Estimated by a model fitted to DFT

## fcc Pt(110)/wolframite InNbO4(010) junction
surrogate r²SCAN+rVV10 results
remark: this method failed a lab check: work of separation
ideal work of separation (W_sep): 1.5 J/m^2

## MAX-phase Ti2GaN(0001)/orthorhombic CsO(011) junction
surrogate r²SCAN+rVV10 results
remark: this method failed a lab check: work of separation
ideal work of separation (W_sep): 0.4 J/m^2

## C15 NdPt2(110)/tetragonal Ca4Sb2O(001) junction
surrogate r²SCAN+rVV10 results
remark: this method failed a lab check: work of separation
ideal work of separation (W_sep): 1.5 J/m^2

## orthorhombic KNbO3(100)/cubic CdS(100) junction
surrogate r²SCAN+rVV10 results
ideal work of separation (W_sep): 1 J/m^2

## Pnma PtSi(101) on Fd-3m PrPt2(110)
surrogate r²SCAN+rVV10 results
ideal work of separation (W_sep): 3.1 J/m^2

## antifluorite Na2O(110)/cubic La2Hf2O7(110) junction
surrogate r²SCAN+rVV10 results
ideal work of separation (W_sep): 1.2 J/m^2

## hexagonal Ti(10-11)/hexagonal Nb2GaC(0001) junction
surrogate r²SCAN+rVV10 results
ideal work of separation (W_sep): 4.9 J/m^2

## bcc Mo(100)/tetragonal TaO2(110) junction
surrogate r²SCAN+rVV10 results
ideal work of separation (W_sep): 2.6 J/m^2

## tetragonal TaTe4(100)/cubic SiC2N4(100) junction
surrogate r²SCAN+rVV10 results
remark: this method failed a lab check: work of separation
ideal work of separation (W_sep): 0.6 J/m^2

## hexagonal Ta3AlC2(0001)/orthorhombic Pd7Se4(110) junction
surrogate r²SCAN+rVV10 results
ideal work of separation (W_sep): 4 J/m^2

## hexagonal InGaO3(0001)/rhombohedral MoS2(0001) junction
surrogate r²SCAN+rVV10 results
ideal work of separation (W_sep): 0.3 J/m^2

## fcc Pt(100)/orthorhombic LaInO3(001) junction
surrogate r²SCAN+rVV10 results
remark: this method failed a lab check: work of separation
ideal work of separation (W_sep): 2 J/m^2

## P63/mmc Sm(0001) on P63/mmc Hf(10-11)
surrogate r²SCAN+rVV10 results
ideal work of separation (W_sep): 2.7 J/m^2

## orthorhombic Ru5Si3(100)/orthorhombic AlGaN2(010) [wurtzite (10-10)] junction
surrogate r²SCAN+rVV10 results
remark: this method failed a lab check: work of separation
ideal work of separation (W_sep): 2.8 J/m^2

## orthorhombic BaTiO3(010)/cubic InP(100) junction
surrogate r²SCAN+rVV10 results
ideal work of separation (W_sep): 0.8 J/m^2

## bcc V(110)/orthorhombic NiSi(011) junction
surrogate r²SCAN+rVV10 results
ideal work of separation (W_sep): 4.3 J/m^2